Y₃CaPt₄SnBi₃ (space group P4̄3m) was studied in ML-r2SCAN meta-GGA, where its energy of formation equals -1.05 eV/atom.